Calculated results with some random noise added

## wurtzite AlN, complex of B occupying one Al site and C occupying one N site at nearest-neighbour separation
approximate HSE06 results
binding energy (Fermi level at the conduction band's bottom): 0.26 eV

## silicon, Sb_Si-F_i pair
approximate HSE06 results
binding energy for Sb_Si(+1) + F_i(-1) → Sb_Si–F_i(0): 0.6 eV

## C in Fd-3m, nearest-neighbour configuration of Sn substituting for C and P at a site normally held by C
approximate HSE06 results
charge-conserving binding energy for P_C(+1) + Sn_C(0) → P_C–Sn_C(+1): -2.69 eV

## cubic ZnSe, Li_Zn substitution paired with lithium at a zinc site
approximate HSE06 results
binding energy (positive if they attract) (Li_Zn(-1) + Li_Zn(-1) + 2 h⁺ → Li_Zn–Li_Zn(0)): 0.7 eV

## alpha-Al2O3 in R-3c, N at an O site paired with a missing O atom
approximate HSE06 results
charge-neutral pair binding energy: 1.86 eV

## germanium, Ge vacancy directly beside the Ge vacancy
approximate HSE06 results
remark: v_Ge–v_Ge(0) may not be converged
fixed-charge binding energy (q = 0): 1.89 eV

## β-Ga2O3, Hf_Ga-Ti_Ga complex
approximate HSE06 results
binding energy of the complex formed via Hf_Ga(+1) + Ti_Ga(0) → Hf_Ga–Ti_Ga(+1): 0.19 eV

## zircon-type HfSiO4, P on Si's site next to a vacancy of O
approximate HSE06 results
energy gain upon P_Si(-1) + v_O(0) → P_Si–v_O(-1): 1.32 eV

## α-quartz SiO2 in P3221, S_O-S_O pair
approximate HSE06 results
binding energy (positive if they attract) (Fermi level at the conduction band's bottom): 0.2 eV

## polar orthorhombic HfO2, Ta on Hf's site next to Zr on Hf's site
approximate HSE06 results
binding energy for E_F pinned at the host's own trapped hole's level: -0.02 eV

## hexagonal BN, complex of Mg occupying one B site and the N-on-B substitution at nearest-neighbour separation
approximate HSE06 results
binding energy (positive if they attract) (Mg_B(-1) + N_B(+1) → Mg_B–N_B(0)): 1.99 eV

## bixbyite In2O3 in Ia-3, nearest-neighbour configuration of Sn on the In sublattice and one N atom in place of a host O atom
approximate HSE06 results
remark: N_O–Sn_In(+5) has rearranged away from the named sites; the host may rearrange around N_O–Sn_In(+5); N_O–Sn_In(+5) may not be converged
binding energy (positive if they attract) (N_O(+4) + Sn_In(+1) → N_O–Sn_In(+5)): -1.65 eV

## 4H-silicon carbide in #186, Be-on-Si substitution next to a vanadium-on-Si substitution
approximate DFT-HSE06 results
binding energy Eb for (Be_Si–vanadium_Si)[−1] from Be_Si[−1] + vanadium_Si[0] (energy released on pairing): 0.77 eV

## β-Si3N4, magnesium at a silicon site paired with oxygen substituting for nitrogen
approximate HSE06 results
remark: the host may rearrange around O_N(0)
binding energy for all-neutral constituents: 5.06 eV

## wurtzite GaN, indium on the gallium site next to a missing gallium atom
approximate HSE06 results
remark: In_Ga–v_Ga can rearrange into a lower defect
energy released by the reaction In_Ga(0) + v_Ga(-1) → In_Ga–v_Ga(-1): 0.38 eV

## HfZrO4 in Pc, La on Hf's site next to Y on Zr's site, an ordered alloy
approximate HSE06 results
defect-pair binding energy for La_Hf(-1) + Y_Zr(-1) → La_Hf–Y_Zr(-2): -0.27 eV